# A fitted model's guesses for known or invented materials (not simulated directly)

According to ML-r2SCAN meta-GGA, zinc phosphate (space group No. 146) has a K0 of 72 GPa.